Neural-network predictions for known or invented materials.

1. CrCl3(0001) surface (space group #148), from the bulk band edges: ML-r2SCAN+U+rVV10 E_vac − E_VBM 7.81 eV
2. Hf16.4Sr14La7.2Ba2.4O60 glass: ML-r2SCAN (remark: a learned potential made the glass) static dielectric constant 17.1
3. cubic Cu (100) covered by orthorhombic BaPbO3 (110), fit 3: ML-r2SCAN+rVV10 (remark: this method failed a lab check) work of separation 2.34 J m-2
4. crystalline TaAlC2 on amorphous Al2O3 with 2 O/nm² between them: ML-r2SCAN (remark: a learned potential made the glass) rigid work of separation 2.74 J m-2
5. GaAs/In0.8125Al0.1875As0.0625P0.9375 heterojunction, (001) orientation, at the in-plane lattice constant of GaAs: ML-HSE06 with spin–orbit coupling (remark: this method failed a lab check) conduction-band offset (In0.8125Al0.1875As0.0625P0.9375 minus GaAs) 0.09 eV
6. Y2Co4SnSb3 (space group P4mm), (103) surface: ML-RPBE RPBE-calculated hydrogen adsorption energy ΔE_H* -0.27 eV
7. BaMnBiH(001) surface (space group #129): ML-r2SCAN E_vac − E_VBM 2.88 eV
8. MnPd4Zn (space group #12), V_Mn⁰ defect, at the Mn-rich extreme: ML-r2SCAN defect formation enthalpy ΔHf 2.12 eV